At the ML-DFT-r2SCAN level, Hg5I6Br4 in P21/m shows an estimated energy band gap of 1.9 eV.
According to ML-DFT-r2SCAN, BeCu/AlGaN2(0001) has an interfacial energy γ of 0.1 J m-2.
According to ML-DFT-r2SCAN, Ta22Sn7W in P21/m, #11 has an electrical resistivity at 300 K of 127 micro-ohm cm.
At the ML-DFT-HSE06 level, Rh4Ge3P in Pm, #6 shows an estimated energy band gap of 0.0 eV.
According to ML-r2SCAN with HSE06 band edges, Al substituting for Mg in spinel magnesium scandium sulfide (growth conditions giving the lowest defect formation energy) (remark: further charges may be stable) has an E_form (EF at midgap) of -0.7 eV.
According to ML-r2SCAN with HSE06 band edges, Zn on the Ag site in AZTS in Pmn21, #31 (growth conditions giving the lowest defect formation energy) (remark: further charges may be stable) has an E_form (EF at midgap) of 0.3 eV.
At the ML-r2SCAN with HSE06's shift level, amorphous Al44Ni43Nb13 oxide (remark: a learned potential made the glass; this method failed a lab check) shows an estimated Eg (Tauc) of 4.3 eV.
According to ML-r2SCAN+D3, amorphous Ga–As–Te (57 at.% Ga, 37 at.% As and 6 at.% Te) (remark: a learned potential made the glass) has an estimated bandgap energy with band tails omitted of 1.6 eV.
At the ML-DFT-r2SCAN level, Pd2ZnAl in Fm-3m, #225 shows a shear modulus of 39 GPa.
According to ML-DFT-r2SCAN, NbIr/CdSe(10-10) has an interfacial energy γ of 0.9 J m-2.
At the ML-DFT-PBEsol level, the (11-3) surface of Au4GaGe in P2/m shows a surface formation energy of 0.7 J m-2.
According to ML-r2SCAN+rVV10 with HSE06 band edges, AlN(0001)A covered by Rh(110) (remark: this method failed a lab check) has an n-type SBH of 3.4 eV.
According to ML-DFT-r2SCAN, Ba3PbSn12O16 in P-6, #174 has an enthalpy of formation of -1.7 eV/atom.
At the ML-DFT-r2SCAN level, Hf3Mg7PtAu7 in P4/mmm, #123 shows an ωp of 5.4 eV.
According to ML-BEEF-vdW, on RPBE's structures, the (10-2) surface of TiNb6Mo3 in P21/m has an adsorption energy ΔE_ads of CO calculated with the BEEF-vdW functional of -2.5 eV.
According to ML-DFT-r2SCAN, Ge and Sc on each other's sites in ScGe2 in Cmcm (charge: 0) has a formation energy of a pair of neighbouring anti-site defects of 2.8 eV.
At the ML-DFT-r2SCAN level, yttrium monoaluminate (11-20) in R3c, #161 shows a surface formation energy of 1.6 J m-2.
According to ML-r2SCAN+rVV10, P-3m1 SiTe2(10-10) on P-3m1 MgBr2(0001) (remark: this method failed a lab check) has an ideal work of separation (W_sep) of 0.2 J m-2.
According to ML-HSE06 with spin–orbit coupling, the interface of In0.0625Ga0.9375As with In0.3125Ga0.6875P, (110) orientation, at the in-plane lattice constant of Ge (remark: this method failed a lab check) has a VBO (first layer relative to the second layer) of 0.5 eV.
At the ML-DFT-r2SCAN level, amorphous Si17Se60S23 (remark: a learned potential made the glass) shows a low-frequency dielectric constant of 6.0.
At the ML-r2SCAN+rVV10 level, Ca8AsP3Br4 in R-3m shows a hole effective mass mh* of 2.0 m_e.
At the ML-DFT-r2SCAN level, Ti4CuGaN2 in P-6m2, #187 shows an ωp of 3.0 eV.
According to ML-r2SCAN+rVV10, amorphous WTaOx (W:Ta = 94:6) (remark: a learned potential made the glass) has a material density of 5.4 g/cc.
At the ML-DFT-r2SCAN level, the (100) surface of FeAlO4 in P21/c (from the bulk band edges) shows an ionization energy of 7.8 eV.
At the ML-r2SCAN+rVV10 level, amorphous As25W16Zr31P28 (remark: a learned potential made the glass) shows a material density of 7.4 g/cc.
According to ML-DFT-HSE06, a missing Sc atom in Sc17GaIr6O36 in P1, #1 (remark: further charges may be stable) has an acceptor level (-1/0) above Ev of 0.7 eV.
At the ML-r2SCAN+rVV10 level, Fm-3m MgO(100) on Fm-3m Cu(100) (remark: this method failed a lab check) shows an ideal work of separation (W_sep) of 1.0 J m-2.
At the ML-HSE06 with spin–orbit coupling level, the interface of MgS0.5625Se0.4375 with AlAs0.4375Sb0.5625, (001) orientation, at the in-plane lattice constant of InP (remark: this method failed a lab check) shows a CBO (second layer relative to the first layer) of 0.1 eV.
At the ML-r2SCAN+rVV10 level, CsPbF3(100) with a Sb(0001) overlayer (remark: this method failed a lab check) shows an ideal work of separation (W_sep) of 0.2 J m-2.
At the ML-DFT-r2SCAN level, BaLa5Ga3 in P4, #75 shows a shear modulus of 17 GPa.
According to ML-DFT-r2SCAN, Li2Hf2In3Pd9 (111) in Cmmm, #65 has a work function of 4.0 eV.
At the ML-DFT-r2SCAN level, NaHf3ScTi3N2 in Pmmn (remark: without LO-TO splitting) shows a top zone-centre optical mode of 604 cm⁻¹.